Values estimated by a neural network for possibly hypothetical materials

Calculations on O5SbSc6 in C2/m, monoclinic with ML-DFT (r2SCAN) yield an absorption of a small sphere in water (400 to 700 nm) of 30.8 μm²/μm³.

With ML-DFT (r2SCAN), we obtain for As3DyPt4 in F-43m, cubic an elastic constant (C44) of 16.2 GPa.

With ML-DFT (r2SCAN), we obtain for BeHgS2 in Pna2_1, orthorhombic a largest clamped film e31f of 0.37 C/m².

Calculations on the (100) face of Cu11Y in I4_1/amd, tetragonal with ML-DFT (r2SCAN) yield a tensile surface stress averaged over directions of 1.12 N/m.

With ML-DFT (r2SCAN), we obtain for BaCaSc10 in Pmmm, orthorhombic a lowest plasma frequency of 1.03 eV.

Calculations on Al2KNaO9P2 in Pnma, orthorhombic (at 300 K) with ML-DFT (r2SCAN) yield a median lifetime (heat carriers) of 0.67 ps.

With ML-hybrid DFT (HSE06), we obtain for SnZr3 in R3m a volume of 22.7 Å³ per atom.

Calculations on CdCoPt11Y6 in I-42m, tetragonal with ML-DFT (r2SCAN) yield a density of 13.1 g/cm³.

With ML-DFT (r2SCAN), we obtain for GeMg2N4Ti in Pmn2_1, orthorhombic a vibrational free energy (200 K) of 75.1 meV/atom.

Calculations on BiFTe in P6_3/mmc, hexagonal with ML-DFT (r2SCAN) yield a distance to the next valence band of 0.238 eV.

Calculations on La2ScN2 in I4/mmm with ML-DFT (r2SCAN) yield a universal anisotropy index of 0.40.

With ML-DFT (r2SCAN), we obtain for La2Ni4AlP3 in P-4m2 a unscreened plasma energy of free electrons of 3.77 eV.